tetragonal Li₂Pb₂TeSe₂ [P4₂/nnm] / ML-r2SCAN+rVV10 / shear modulus G: 22.5 GPa
rhombohedral HfSn₃P₂Se₁₀ [R3̄m] / ML-r2SCAN+rVV10 / shear modulus G: 14.0 GPa